1. BBe4Se5 in C2/m: ML-DFT-r2SCAN universal anisotropy index 0.57
2. LiOSe2SrY in Cmcm: ML-r2SCAN+rVV10 electron mass (along c) 0.82 m_e